Surrogate-model predictions

1. hafnium oxide [No. 29], nearest-neighbor Li_Hf–La_Hf pair: ML-estimated HSE (remark: shallow levels aren't counted) (−2/−4) CTL above the VBM 2.11 eV
2. wurtzite aluminum nitride [No. 186], complex formed by vanadium in an interstitial position and a B substitutional on Al: ML-predicted HSE binding energy of the complex (neutral defects, > 0 is attractive) 1.22 eV
3. β-gallium oxide [No. 12], nearest-neighbor Cl_i–S_O pair: surrogate HSE (remark: shallow levels aren't counted) (+1/0) CTL above the VBM 2.88 eV
4. diamond-cubic Ge [Fd-3m], B on Ge's site next to interstitial Cl: surrogate HSE binding energy of the complex ((B_Ge-Cl_i)^{0} formed from B_Ge^{-1} + Cl_i^{+1}, > 0 is attractive) 0.67 eV
5. GaSb [F-43m], Sn migration by the vacancy mechanism, zinc-blende, on Ga's site, paired with a vacancy of Ga, charge 0: ML-estimated HSE migration barrier 1.79 eV
6. hafnium silicate [No. 141], nearest-neighbor V_O–C_O pair: surrogate HSE (remark: shallow levels aren't counted) (+3/+2) CTL below the CBM 5.12 eV
7. fluorite ceria, nearest-neighbor Mg_Ce–Al_Ce pair: estimated HSE binding energy of the complex (Fermi level in the middle of the gap, > 0 is attractive) 0.19 eV
8. monoclinic zirconia [No. 14], nearest-neighbor N_i–W_Zr pair: ML-predicted HSE binding energy of the complex ((W_Zr-N_i)^{-3} formed from W_Zr^{-1} + N_i^{-2}, > 0 is attractive) 0.17 eV
9. diamond cubic silicon, nearest-neighbor W_Si–P_Si pair: ML-predicted HSE (remark: shallow levels aren't counted) (+2/+1) CTL above the VBM 0.16 eV
10. bixbyite indium oxide, nearest-neighbor Li_i–V_O pair: ML-HSE (remark: shallow levels aren't counted) (+2/+1) CTL above the VBM 2.27 eV
11. 4H-silicon carbide, nearest-neighbor Na_i–Cl_C pair: ML-estimated HSE (remark: shallow levels aren't counted) (0/−1) CTL below the CBM 0.01 eV
12. zinc-blende gallium phosphide [No. 216], interstitial Ge (Ge_i) diffusion, 4+ charge state: estimated r²SCAN migration barrier 1.93 eV
13. α-alumina [No. 167], nearest-neighbor Fe_i–Ba_Al pair: estimated HSE binding energy of the complex ((Ba_Al-Fe_i)^{-1} formed from Ba_Al^{-1} + Fe_i^{0}, > 0 is attractive) 0.33 eV
14. zircon (ZrSiO4), nearest-neighbor P_Si–C_Zr pair: ML-predicted HSE (remark: shallow levels aren't counted) (+1/−1) CTL above the VBM 4.37 eV
15. molybdenite (molybdenum disulfide) [No. 194], nearest-neighbor Sr_Mo–Al_Mo pair: ML-estimated HSE binding energy of the complex ((Al_Mo-Sr_Mo)^{-1} formed from Al_Mo^{-1} + Sr_Mo^{0}, > 0 is attractive) 1.21 eV
16. wurtzite ZnO [P63mc], Y on Zn's site next to interstitial Zn: ML-predicted HSE (remark: shallow levels aren't counted) (+2/+1) CTL above the VBM 2.21 eV
17. magnesium oxide [No. 225], nearest-neighbor V_Mg–Fe_Mg pair: ML-predicted HSE binding energy of the complex (neutral defects, > 0 is attractive) 4.12 eV
18. zinc-blende gallium arsenide [No. 216], V_Ga-mediated Mn_Ga diffusion, 2- charge state: ML-predicted r²SCAN migration barrier 2.06 eV
19. low quartz (silica), complex formed by vanadium in an interstitial position and a Si-site vacancy: ML-HSE (remark: shallow levels aren't counted) (+1/0) CTL above the VBM 3.95 eV
20. rhombohedral lanthanum aluminate [No. 167], interstitial Pt (Pt_i) diffusion, neutral charge state: surrogate r²SCAN migration barrier 1.47 eV
21. hexagonal lanthanum oxide [No. 164], nearest-neighbor C_O–C_O pair: ML-HSE (remark: shallow levels aren't counted) (+6/+4) CTL above the VBM 2.18 eV
22. rhombohedral lithium tantalate [No. 161], interstitial H (H_i) diffusion, 1- charge state: ML-estimated HSE migration barrier 0.74 eV
23. rhombohedral yttrium oxyfluoride [No. 166], interstitial Lu (Lu_i) diffusion, 3+ charge state: surrogate r²SCAN migration barrier 2.11 eV
24. α-tin monoxide, nearest-neighbor Cr_i–La_Sn pair: ML-estimated HSE binding energy of the complex (Fermi level at the valence band maximum, > 0 is attractive) 0.19 eV